These calculated values have been blurred a little, so none is exact

Task: estimate the approximate HSE result for a Si–Mg defect pair (Si_B–Mg_B) in h-boron nitride (P63/mmc).
Answer: association energy (neutral pair from neutral constituents, positive means attraction) 2.66 eV

Q: What does approximate HSE give for a H–Mg defect pair (H_i–Mg_Ti) in rutile titania (remark: sensitive to the host's soft mode; the host may rearrange around Mg_Ti–H_i(+2))?
A: The association energy (Mg_Ti⁰ + H_i⁺ + h⁺ → (Mg_Ti-H_i)²⁺, positive means attraction) is 0.33 eV.

Task: estimate the approximate HSE result for a F–As defect pair (F_i–As_Si) in elemental silicon-I.
Answer: association energy (As_Si⁺ + F_i⁻ → (As_Si-F_i)⁰, positive means attraction) 0.58 eV

Task: estimate the approximate HSE result for a C–S defect pair (C_i–S_C) in cubic diamond (carbon).
Answer: association energy (S_C²⁺ + C_i⁰ → (S_C-C_i)²⁺, positive means attraction) 1.33 eV

Task: estimate the approximate HSE result for Cl on S's site next to interstitial H in 2H-WS2 (P63/mmc).
Answer: association energy (n-type limit, EF = Ec, positive means attraction) 1.01 eV

Q: What does approximate HSE give for an O–Ga defect pair (O_i–Ga_Zn) in indium gallium zinc oxide (InGaZnO4) (P2/m) (an ordered alloy)?
A: The association energy (p-type limit, EF = Ev, positive means attraction) is -0.46 eV.

Q: What does approximate HSE give for a Te–Cu defect pair (Te_As–Cu_Ga) in zinc blende gallium(III) arsenide (F-43m)?
A: The association energy (neutral pair from neutral constituents, positive means attraction) is 2.44 eV.

Task: estimate the approximate HSE result for a Zn–O defect pair (Zn_Ga–O_P) in zinc blende gallium(III) phosphide (F-43m).
Answer: association energy (neutral pair from neutral constituents, positive means attraction) 2.65 eV

Q: What does approximate HSE give for a vacancy–As defect pair (V_N–As_N) in wurtzite gallium(III) nitride?
A: The association energy (As_N⁰ + V_N⁺ → (As_N-V_N)⁺, positive means attraction) is 0.22 eV.

Task: estimate the approximate HSE result for Cl on C's site next to Ga on Si's site in 4H-SiC (P63mc).
Answer: association energy (Cl_C⁻ + Ga_Si⁻ → (Cl_C-Ga_Si)²⁻, positive means attraction) 0.54 eV

Q: What does approximate HSE give for an In–Fe defect pair (In_Ga–Fe_Ga) in beta-gallia?
A: The association energy (Fe_Ga⁺ + In_Ga⁰ → (Fe_Ga-In_Ga)⁺, positive means attraction) is 0.02 eV.

Task: estimate the approximate HSE result for a Si–Si defect pair (Si_B–Si_B) in zinc blende boron monoarsenide.
Answer: association energy (EF = Ev + Eg/2, positive means attraction) 0.11 eV

Task: estimate the approximate HSE result for a Hf–C defect pair (Hf_Al–C_O) in alpha-aluminium oxide (R-3c).
Answer: association energy (C_O⁻ + Hf_Al⁺ → (C_O-Hf_Al)⁰, positive means attraction) 0.94 eV

Task: estimate the approximate HSE result for an O–Si defect pair (O_i–Si_Ge) in diamond-cubic germanium (Fd-3m).
Answer: association energy (n-type limit, EF = Ec, positive means attraction) 0.76 eV

Q: What does approximate HSE give for an oxygen–beryllium divacancy (V_O–V_Be) in wurtzite beryllia?
A: The association energy (V_Be²⁻ + V_O²⁺ → (V_Be-V_O)⁰, positive means attraction) is 3.99 eV.

Q: What does approximate HSE give for a vacancy–C defect pair (V_O–C_O) in polar orthorhombic hafnium dioxide (Pca21)?
A: The association energy (C_O²⁻ + V_O²⁻ → (C_O-V_O)⁴⁻, positive means attraction) is -0.22 eV.

Q: What does approximate HSE give for a H–As defect pair (H_i–As_Si) in alpha-quartz silicon dioxide (P3221)?
A: The association energy (EF = Ev + Eg/2, positive means attraction) is 2.53 eV.

Q: What does approximate HSE give for a Li–Ge defect pair (Li_Al–Ge_Al) in wurtzite aluminium nitride (P63mc)?
A: The association energy (Ge_Al⁺ + Li_Al⁻ → (Ge_Al-Li_Al)⁰, positive means attraction) is 0.76 eV.

Q: What does approximate HSE give for P on In's site next to Sn on In's site in zinc-blende InP (F-43m)?
A: The association energy (neutral pair from neutral constituents, positive means attraction) is 0.51 eV.

Q: What does approximate HSE give for a H–vacancy defect pair (H_i–V_La) in hexagonal lanthanum(III) oxide (remark: the host may rearrange around v_La–H_i(0); the host may rearrange around v_La(0))?
A: The association energy (neutral pair from neutral constituents, positive means attraction) is 4.84 eV.

Q: What does approximate HSE give for F on O's site next to a vacancy of Zr in monoclinic ZrO2 (P21/c) (remark: the host may rearrange around F_O–v_Zr(+1); F_O–v_Zr can rearrange into a lower defect; the host may rearrange around v_Zr(0); v_Zr can rearrange into a lower defect)?
A: The association energy (F_O⁺ + V_Zr⁰ → (F_O-V_Zr)⁺, positive means attraction) is -0.18 eV.

Task: estimate the approximate HSE result for a H–Si defect pair (H_i–Si_Hf) in hafnium orthosilicate (HfSiO4) (I41/amd) (remark: some electrons of Si_Hf–H_i(-3) may be the host's own).
Answer: association energy (Si_Hf²⁻ + H_i⁻ → (Si_Hf-H_i)³⁻, positive means attraction) -0.34 eV

Q: What does approximate HSE give for a zinc divacancy (V_Zn–V_Zn) in zinc blende ZnS (F-43m) (remark: v_Zn–v_Zn can rearrange into a lower defect)?
A: The association energy (V_Zn²⁻ + V_Zn⁰ → (V_Zn-V_Zn)²⁻, positive means attraction) is 1.19 eV.

Task: estimate the approximate HSE result for a Ta–Sr defect pair (Ta_Hf–Sr_Hf) in ordered Hf0.5Zr0.5O2 (Pc) (an ordered alloy) (remark: Sr_Hf–Ta_Hf(-6) can rearrange into a lower defect; some electrons of Sr_Hf–Ta_Hf(-6) may be the host's own; Sr_Hf–Ta_Hf(-6) may not be converged; some electrons of Ta_Hf(-4) may be the host's own).
Answer: association energy (Sr_Hf²⁻ + Ta_Hf⁴⁻ → (Sr_Hf-Ta_Hf)⁶⁻, positive means attraction) -0.51 eV

Q: What does approximate HSE give for a vacancy–C defect pair (V_Al–C_As) in cubic aluminium arsenide (remark: C_As–v_Al can rearrange into a lower defect; v_Al can rearrange into a lower defect)?
A: The association energy (C_As⁻ + V_Al²⁻ → (C_As-V_Al)³⁻, positive means attraction) is -0.96 eV.

Task: estimate the approximate HSE result for Re on W's site next to a vacancy of Se in 2H-WSe2 (P63/mmc) (remark: the donor level of Re_W is probably too deep).
Answer: association energy (n-type limit, EF = Ec, positive means attraction) 0.77 eV

Task: estimate the approximate HSE result for a P–Ag defect pair (P_Te–Ag_Cd) in cubic cadmium(II) telluride (remark: the host may rearrange around Ag_Cd–P_Te(0)).
Answer: association energy (neutral pair from neutral constituents, positive means attraction) 0.7 eV

Q: What does approximate HSE give for an O–H defect pair (O_i–H_i) in bixbyite indium sesquioxide (Ia-3)?
A: The association energy (n-type limit, EF = Ec, positive means attraction) is 1.65 eV.

Task: estimate the approximate HSE result for Cl on S's site next to F on S's site in 2H-MoS2 (P63/mmc).
Answer: association energy (Cl_S⁺ + F_S⁰ → (Cl_S-F_S)⁺, positive means attraction) 0.01 eV

Task: estimate the approximate HSE result for a Hf–Hf defect pair (Hf_Si–Hf_Si) in β-trisilicon tetranitride.
Answer: association energy (Hf_Si⁻ + Hf_Si⁻ → (Hf_Si-Hf_Si)²⁻, positive means attraction) 0.39 eV

Q: What does approximate HSE give for a P–C defect pair (P_Si–C_N) in sinoite (disilicon dinitride oxide)?
A: The association energy (C_N⁻ + P_Si⁻ → (C_N-P_Si)²⁻, positive means attraction) is 0.24 eV.

Task: estimate the approximate HSE result for a vacancy–Li defect pair (V_Zn–Li_Zn) in wurtzite zinc(II) oxide (P63mc) (remark: Li_Zn probably holds its hole too weakly here).
Answer: association energy (Li_Zn⁻ + V_Zn⁺ → (Li_Zn-V_Zn)⁰, positive means attraction) 0.37 eV